Properties predicted by machine learning for real and hypothetical materials (not first-principles results).

We ran ML-r2SCAN on amorphous Sn81Zn19 oxide (remark: a learned potential made the glass) and found that its ε(0) is 14.7.